Provenance: each value below was estimated by a machine-learned model emulating the named method, and none was calculated or measured. Some random noise has been added.

For Tiᵢ-V(O) in cubic Y₂O₃ (Ia3̄, no. 206), the binding energy (positive if bound) for neutral defects at the ML-HSE06 level of theory is 1.8 eV.
ML-r²SCAN puts the segregation energy per dopant atom for an interstitial cobalt atom at the boundary between silicon(110) and a film of iridium (remark: an idealized interface) at -1.68 eV.
Result for the complex formed by lithium at a substitutional site and aluminum in an interstitial position in diamond-cubic Ge, ML-HSE06 level, complex binding energy (neutral pair from neutral constituents, energy released on pairing): about 4.0 eV.
With exchange and correlation described by ML-r²SCAN, the interfacial segregation energy (energy at the preferred interface site, taking the semiconductor interior as zero) for an interstitial carbon atom at the interface that silicon(001) forms with LaGa2 (remark: an idealized interface) is about -1.6 eV.
As for cobalt aluminide (110) on C54-structured titanium disilicide (001) with nitrogen at a dose of 1.1e15 cm^-2 between them (remark: not checked against measurements), the relaxed work of separation with ML-r²SCAN comes out at 2.0 J/m^2.
According to ML-HSE06, the interstitial detachment energy (cost of moving the added interstitial far from the cluster, all species neutral) for one copper atom in an interstitial position bound to a dopant-vacancy complex of composition Bi2V in silicon-I equals 2.6 eV.
Question: For indium on the Si sublattice at the plane of contact between niobium-tin and silicon(110) (remark: an idealized interface), what is the bulk-to-interface transfer energy (dopant energy at the best interface site minus that in the semiconductor) in ML-r²SCAN? Answer: -1.35 eV.
Checked the ML-HSE06 binding energy (positive if they attract) (between neutral defects) for a vacancy of N next to interstitial Ag in wurtzite AlN (P63mc) and got 5.39 eV.
Evaluating the work of separation for the niobium(110)/YB-terminated yttrium diboride (11-21) stack with 3.1e14 atoms/cm² of boron between the layers (remark: not checked against measurements) with ML-r²SCAN gives 3.90 J/m^2.
For a layer of vanadium(110) on a substrate of Hf-terminated strontium hafnate (101) with carbon at 0.33 monolayer coverage sandwiched between them (remark: this method failed a lab check: a work of adhesion's change between two substrates), the ML-r²SCAN+rVV10 film-substrate work of separation (including relaxation, with the impurity remaining on the surface where it is more stable) is 1.8 J/m^2.
With ML-HSE06, the binding energy of the complex for neutral defects (isolated defects minus complex) for a pair made of Te at a substitutional site and B in an interstitial position (Te_Si–B_i) in Si (silicon) is 1.45 eV.
If ML-HSE06 is used for interstitial Hf next to interstitial Mn in diamond cubic Si (Fd-3m), the resulting pair binding energy for neutral pair from neutral constituents (> 0 is attractive) is 1.4 eV.
For an interstitial Co atom neighboring Sb substituting for C in 3C-silicon carbide, ML-HSE06 gives the E$_{bind}$ (energy cost of separating the pair) for neutral defects as 0.5 eV.
